Estimated by a model fitted to DFT

titanium disilicide (001) (Fddd)/L12 ThRh₃(100) | ML-r²SCAN+rVV10 | work of separation 5.31 J/m²